Predictions of a model fitted to DFT for possibly hypothetical materials (not first-principles results).

At the ML-r²SCAN level, triclinic Ga4Mg3S8Te4Zn3 [P-1, #2] shows a vibrational Helmholtz energy A_vib at 1000 K of -379 meV atom⁻¹.